ML-r2SCAN+rVV10 gives Fd-3m MgIn2S4(100) on F-43m BN(110) (remark: this method failed a lab check) a separation work of 0.43 J/m^2.